Task: estimate the ML-DFT-HSE06 result for a F substitutional on Te (FTe) in InGeTe$_{3}$ in P-31m, #162 (remark: further charges may be stable).
Answer: (1+/0) thermodynamic transition level above the valence band edge 0.93 eV